Estimates, from a fitted model

Columns: ML-estimated high-frequency dielectric constant; ML-estimated band gap [electron-volts]
Tb0.6Eu1.4SO2 [P-3m1] | 5.3 2.17
CTe | 10.3 1.67
K2.4Na0.6AuO [Pm-3m] | 4.00 1.79
LiZn2AlTe4 | 6.4 2.56
Al0.85Ga0.15As | 8.5 2.24
Sr2Mg2Fe12O22 | 4.83 1.98
Al3MgH11 | 3.09 5.65
Ge2As2O | 8.8 1.49
Sr3Al5As7 | 8.4 1.58
Cl2O5 [C2/c] | 2.96 4.43
H4PbO4 | 3.49 3.21
Ca0.6Fe0.4O | 4.40 2.01
As2Hg2O7 | 3.86 3.04
Al0.048B0.072Ga0.38In0.5P | 9.3 1.89
BaZr3TeF18 | 2.28 5.99
Ba2Ni2Fe12O22 [R-3m] | 5.2 1.81
tribarium diantimonide | 10.0 0.81
YLuSnF10 | 2.12 7.18
CuSe2Bi | 16.6 0.67
GaP0.52Sb0.48 | 11.4 1.47
LaZn2.25Cu0.75As3 | 14.8 0.46
La2Mn0.9Zn0.1CoO6 | 5.7 1.21
Rb2SrBr4 | 2.57 6.30
Lu2GeS5 | 6.2 2.49